These calculated values have been blurred a little, so none is exact.

Approximate r2SCAN meta-GGA | interstitial H at the Al0.25Ga0.75N/GaN(0001) interface (2.85×10¹⁴/cm²) | shift in band alignment of Al0.25Ga0.75N with respect to GaN | -0.08 eV
The energy for As-site substitution in the In0.5Ga0.5As interior with respect to the main interfacial site obtained with approximate HSE06 hybrid DFT for substitutional C on the As site at the In0.5Al0.5As/In0.5Ga0.5As(001) interface (1.44×10¹⁴/cm²) is 0.17 eV.
Result for the (Si_Ga + C_O) complex in monoclinic gallium oxide (remark: C_O–Si_Ga(+5) may not be converged), approximate r2SCAN meta-GGA level, pairing energy (isolated defects minus complex) for C_O^+4 + Si_Ga^+1 → (C_O–Si_Ga)^+5: -1.14 eV.
Entry for monolayer GeSe on Pt3Sn(111) (remark: the sheet didn't stay whole): approximate r2SCAN+rVV10 work of separation without relaxation = 2.1 J/m^2.
